# Surrogate-model predictions for possibly hypothetical materials (not first-principles results)

Q: What does ML-DFT (r2SCAN) give for K2BaTiS5 (P2_1, monoclinic)?
A: The valence-band hole effective mass is 2.07 mₑ.

Q: What does ML-r2SCAN+rVV10 give for Sr2GaSb3S6 (C2/c, monoclinic)?
A: The valence-band hole effective mass is 0.52 mₑ.

Task: estimate the ML-r2SCAN+rVV10 result for C4Li3AgN2O (P2_1/c, monoclinic).
Answer: valence-band hole effective mass 1.67 mₑ

Q: What does ML-r2SCAN+rVV10 give for BeICl (C2/m, monoclinic)?
A: The valence-band hole effective mass is 1.95 mₑ.

Task: estimate the ML-DFT (r2SCAN) result for RbTlCaF4 (I4mm).
Answer: valence-band hole effective mass 3.07 mₑ

Q: What does ML-r2SCAN+rVV10 give for K4Os2OCl10 (I4/mmm, tetragonal)?
A: The valence-band hole effective mass is 2.35 mₑ.

Q: What does ML-r2SCAN+U give for Ca2MnRuO6 (P-1, triclinic)?
A: The valence-band hole effective mass is 1.96 mₑ.

Q: What does ML-r2SCAN, averaged at 300 K, over all directions give for AlIrSe3 (R3m)?
A: The average hole effective mass is 1.04 mₑ.

Task: estimate the ML-DFT (r2SCAN) result for Rb6TeSe3O3 (P2, monoclinic).
Answer: valence-band hole effective mass 7.2 mₑ

Task: estimate the ML-DFT (r2SCAN) result for La2AgSbO6 (P2_1/c, monoclinic).
Answer: valence-band hole effective mass 2.26 mₑ

Task: estimate the ML-r2SCAN+rVV10 result for ScSeF (Pmn21).
Answer: valence-band hole effective mass 0.61 mₑ

Task: estimate the ML-r2SCAN+U result for NaSm2ClO6 (P2_13, cubic).
Answer: valence-band hole effective mass 9.9 mₑ

Q: What does ML-r2SCAN+U give for CsMnW2O8 (C2/m)?
A: The valence-band hole effective mass is 10.8 mₑ.

Task: estimate the ML-DFT (r2SCAN) result for SrZr(AsO4)2 (P-1).
Answer: valence-band hole effective mass 5.4 mₑ

Q: What does ML-r2SCAN+rVV10 give for Cd4P2ICl (P2/m, monoclinic)?
A: The valence-band hole effective mass is 0.67 mₑ.

Q: What does ML-DFT (r2SCAN) give for Na2GaIO6 (P-1, triclinic)?
A: The valence-band hole effective mass is 5.7 mₑ.

Q: What does ML-r2SCAN+rVV10 give for Rb4AuI3 (P4, tetragonal)?
A: The valence-band hole effective mass is 3.9 mₑ.

Q: What does ML-r2SCAN+rVV10 give for N9H6O (P2_12_12_1, orthorhombic)?
A: The valence-band hole effective mass is 16.0 mₑ.

Q: What does ML-r2SCAN+U give for Mg2Ta2NbO8 (C2/c, monoclinic)?
A: The valence-band hole effective mass is 7.4 mₑ.

Q: What does ML-DFT (r2SCAN) give for K2TlInSe4 (I-4)?
A: The valence-band hole effective mass is 0.92 mₑ.

Q: What does ML-hybrid DFT (HSE06) give for Ni2PO4 (P-1, triclinic)?
A: The valence-band hole effective mass is 6.1 mₑ.

Task: estimate the ML-HSE06 with spin-orbit coupling where it matters, averaged at 300 K, over all directions result for K3LiP4N16 (P312, trigonal) (carriers: holes).
Answer: HSE06 mean hole effective mass m_h* 1.93 mₑ

Q: What does ML-r2SCAN+rVV10 give for C16H21NSeTi (P-1, triclinic)?
A: The valence-band hole effective mass is 9.3 mₑ.

Task: estimate the ML-DFT (r2SCAN) result for KCoHgF6 (P312, trigonal).
Answer: valence-band hole effective mass 27.3 mₑ

Task: estimate the ML-r2SCAN+U result for Sr3Mn2Si4O14 (C2/c, monoclinic).
Answer: valence-band hole effective mass 13.8 mₑ

Q: What does ML-DFT (r2SCAN) give for Sr2(GaO3)Br (P-3m1, trigonal)?
A: The valence-band hole effective mass is 2.91 mₑ.

Q: What does ML-r2SCAN+rVV10 give for Sc2Si2Te3S3 (P1, triclinic)?
A: The valence-band hole effective mass is 0.99 mₑ.

Task: estimate the ML-r2SCAN+U+rVV10 result for Ge(H2PO4)2·2H2O (P2_1/c, monoclinic).
Answer: valence-band hole effective mass 10.7 mₑ

Q: What does ML-DFT (r2SCAN) give for RbNaSm2O4 (P2_1/c, monoclinic)?
A: The valence-band hole effective mass is 4.2 mₑ.

Task: estimate the ML-DFT (r2SCAN) result for YAcO2Te (P4mm, tetragonal).
Answer: valence-band hole effective mass 0.67 mₑ

Task: estimate the ML-r2SCAN+rVV10 result for Pb2YPaS6 (R3, rhombohedral).
Answer: valence-band hole effective mass 1.50 mₑ

Q: What does ML-r2SCAN+rVV10 give for Na2CuReI7 (C2/m)?
A: The valence-band hole effective mass is 1.89 mₑ.